ML-DD-RSH-CAM predicts that V_O in TeO₃ [C2/m] (remark: further charges may be stable) has a transition level above valence band (+1/0) of 3.11 eV.